Estimated by a model fitted to DFT

Calculations on a MnAl(001)/cubic CdS(100) junction with surrogate r2SCAN+rVV10 (remark: this method failed a lab check: work of separation) yield a work of separation of 1.9 J/m².

Calculations on a TaSe3(10-1)/MgAu(111) junction with surrogate r2SCAN+rVV10 yield a work of separation of 0.9 J/m².

With surrogate r2SCAN+rVV10, we obtain for a Si(110)/AlInP2(100) [zincblende (110)] junction a work of separation of 2.5 J/m².

With surrogate r2SCAN+rVV10, we obtain for a Zr2Ni(110)/PdCoO2(01-12) junction a work of separation of 4.4 J/m².

Calculations on a Ni3Si(110)/monoclinic BiVO4(010) junction with surrogate r2SCAN+rVV10 (remark: this method failed a lab check: work of separation) yield a work of separation of 1.8 J/m².

With surrogate r2SCAN+rVV10, we obtain for a Zr5Al3C(10-11)/Ti6Ge5(011) junction a work of separation of 4 J/m².

Calculations on a V2AlC(0001)/Ni3Sn4(100) junction with surrogate r2SCAN+rVV10 yield a work of separation of 3.8 J/m².

With surrogate r2SCAN+rVV10, we obtain for a Rh(110)/HfN(100) junction a work of separation of 3.8 J/m².

With surrogate r2SCAN+rVV10, we obtain for R-3m HgIn(10-14) on Fm-3m Ar(100) (remark: this method failed a lab check: work of separation) a work of separation of 0.1 J/m².

With surrogate r2SCAN+rVV10, we obtain for the Rh(001)/W-terminated W2B(001) (CuAl2 structure) interface (remark: this method has passed no lab check, and failed one on pairs that react) a work of separation of 6.7 J/m².

With surrogate r2SCAN+rVV10, we obtain for a HoTl(100)/t-HfO2(001) junction (remark: this method failed a lab check: work of separation) a work of separation of 2.6 J/m².

Calculations on I-42d CuInSe2(101) on I41/amd HfSiO4(100) with surrogate r2SCAN+rVV10 yield a work of separation of 0.4 J/m².